# Values estimated by a neural network for known or invented materials

an ML model of the study of adsorption in HSE06+D4 (starting from r²SCAN's structures) gives a (010)-oriented Ta2BN surface (Cmcm) an energy of adsorption of CO from the D4-corrected HSE06 hybrid functional of -1.5 eV.